These calculated values have been blurred a little, so none is exact

| crystal | symmetry | case | theory | remark | result |
|---|---|---|---|---|---|
| 4H-silicon carbide | - | antisite silicon on the carbon sublattice paired with interstitial oxygen | approximate HSE | - | pairing energy (energy cost of separating the pair) for (Si_C–Oᵢ) (q = 0) from Si_C (q = 0) + Oᵢ (q = 0) 0.36 eV |
| zinc-blende AlAs | F-43m | O on As's site next to a vacancy of Al | approximate HSE | v_Al can rearrange into a lower defect | pairing energy (energy cost of separating the pair) for neutral pair from neutral constituents 2.36 eV |
| bixbyite In2O3 | Ia-3 | Zn on In's site next to a vacancy of O | approximate HSE | - | pairing energy (energy cost of separating the pair) for neutral pair from neutral constituents 2.62 eV |
| wurtzite gallium nitride | - | beryllium-on-gallium substitution paired with a calcium-on-gallium substitution | approximate HSE | - | pairing energy (energy cost of separating the pair) for (Be_Ga–Ca_Ga) (q = -1) from Be_Ga (q = -1) + Ca_Ga (q = 0) 0.45 eV |
| alpha-aluminum oxide | R3̄c | chlorine-on-oxygen substitution paired with the oxygen vacancy | approximate HSE | the host may rearrange around Cl_O–v_O(-1); the host may rearrange around Cl_O(-1) | pairing energy (energy cost of separating the pair) for (Cl_O–V_O) (q = -1) from Cl_O (q = -1) + V_O (q = 0) 2.19 eV |
| monoclinic gallium(III) oxide | - | fluorine-on-oxygen substitution paired with an indium-on-gallium substitution | approximate HSE | - | pairing energy (energy cost of separating the pair) for Fermi level at the conduction band minimum -0.4 eV |
| wurtzite aluminum nitride | P6₃mc | zirconium-on-aluminum substitution paired with a zirconium-on-aluminum substitution | approximate HSE | - | pairing energy (energy cost of separating the pair) for (Zr_Al–Zr_Al) (q = -1) from Zr_Al (q = -1) + Zr_Al (q = 0) 1.56 eV |
| polar orthorhombic hafnia | Pca2₁ | silicon-on-hafnium substitution paired with a zirconium-on-hafnium substitution | approximate HSE | - | pairing energy (energy cost of separating the pair) for neutral pair from neutral constituents -0.33 eV |
| β-silicon nitride | P6₃/m | interstitial oxygen paired with interstitial oxygen | approximate HSE | O_i–O_i(-4) may not be converged; O_i–O_i can rearrange into a lower defect; the host may rearrange around O_i(-2) | pairing energy (energy cost of separating the pair) for (Oᵢ–Oᵢ) (q = -4) from Oᵢ (q = -2) + Oᵢ (q = -2) -1.57 eV |
| diamond cubic silicon | Fd3̄m | substitutional tin atom paired with a vacancy | approximate HSE | - | pairing energy (energy cost of separating the pair) for (Sn_Si–V_Si) (q = 0) from Sn_Si (q = 0) + V_Si (q = 0) 1.3 eV |
| monoclinic zirconium dioxide | - | strontium-on-zirconium substitution paired with the oxygen vacancy | approximate HSE | - | pairing energy (energy cost of separating the pair) for (Sr_Zr–V_O) (q = -2) from Sr_Zr (q = -2) + V_O (q = 0) 0.48 eV |
| alpha-quartz SiO2 | P3221 | C on Si's site next to S on O's site | approximate HSE | C_Si–S_O can rearrange into a lower defect | pairing energy (energy cost of separating the pair) for neutral pair from neutral constituents 0.72 eV |
| IGZO | P2/m | aluminum-on-gallium substitution paired with the indium vacancy, ordered alloy structure | approximate HSE | Al_Ga–v_In can rearrange into a lower defect | pairing energy (energy cost of separating the pair) for (Al_Ga–V_In) (q = -3) from Al_Ga (q = 0) + V_In (q = -3) 0.3 eV |
| wurtzite zinc oxide | P6₃mc | silver-on-zinc substitution paired with a nitrogen-on-oxygen substitution | approximate HSE | the host may rearrange around N_O(+3) | pairing energy (energy cost of separating the pair) for (Ag_Zn–N_O) (q = +3) from Ag_Zn (q = 0) + N_O (q = +3) 1.83 eV |
| zincblende gallium arsenide | - | interstitial hydrogen paired with interstitial hydrogen | approximate HSE | - | pairing energy (energy cost of separating the pair) for Fermi level at the valence band maximum 0.15 eV |
| C | Fd-3m | Mg on C's site next to interstitial C | approximate HSE | Mg_C–C_i(+1) has rearranged away from the named sites | pairing energy (energy cost of separating the pair) for (Mg_C–Cᵢ) (q = +1) from Mg_C (q = +1) + Cᵢ (q = 0) 6.79 eV |
| ordered Hf₀.₅Zr₀.₅O₂ | Pc | aluminum-on-hafnium substitution paired with a strontium-on-hafnium substitution, ordered alloy structure | approximate HSE | the host may rearrange around Al_Hf–Sr_Hf(0) | pairing energy (energy cost of separating the pair) for (Al_Hf–Sr_Hf) (q = 0) from Al_Hf (q = 0) + Sr_Hf (q = 0) 1.09 eV |
| periclase (magnesium oxide) | - | boron-on-magnesium substitution paired with a scandium-on-magnesium substitution | approximate HSE | - | pairing energy (energy cost of separating the pair) for Fermi level in the middle of the gap 0.32 eV |
| rutile SnO2 | P42/mnm | In on Sn's site next to Zn on Sn's site | approximate HSE | the host may rearrange around In_Sn–Zn_Sn(0) | pairing energy (energy cost of separating the pair) for (In_Sn–Zn_Sn) (q = 0) from In_Sn (q = 0) + Zn_Sn (q = 0) 1.38 eV |
| hafnon (hafnium silicate) | - | nitrogen-on-oxygen substitution paired with antisite silicon on the hafnium sublattice | approximate HSE | - | pairing energy (energy cost of separating the pair) for (N_O–Si_Hf) (q = 0) from N_O (q = 0) + Si_Hf (q = 0) 0.79 eV |
| fluorite calcium fluoride | - | yttrium-on-calcium substitution paired with interstitial hydrogen | approximate HSE | Y_Ca–H_i(+2) is lower with its parts further apart | pairing energy (energy cost of separating the pair) for Fermi level at the host's own trapped hole's level -0.27 eV |
| h-boron nitride | P6₃/mmc | beryllium-on-boron substitution paired with interstitial hydrogen | approximate HSE | - | pairing energy (energy cost of separating the pair) for Fermi level at the valence band maximum 0.96 eV |
| rutile GeO2 | P42/mnm | As on Ge's site next to F on O's site | approximate HSE | - | pairing energy (energy cost of separating the pair) for neutral pair from neutral constituents 1.89 eV |
| wurtzite beryllium oxide | - | lithium-on-beryllium substitution paired with the beryllium vacancy | approximate HSE | Li_Be–v_Be(+2) can rearrange into a lower defect; the host may rearrange around Li_Be–v_Be(+2); Li_Be–v_Be can rearrange into a lower defect | pairing energy (energy cost of separating the pair) for Fermi level at the valence band maximum -0.09 eV |